According to ML-r2SCAN+rVV10, amorphous P31Se69 (remark: a learned potential made the glass) has a mass density of 3.8 g/cm³.